Be4ZnPoTe4 (No. 160), interstitial H atom (H_i) | an ML model of the study of a defect (r2SCAN, against HSE06's band edges) (remark: further charges may be stable) | defect formation energy E_f (EF at midgap, most favorable chemical potentials) 1.33 eV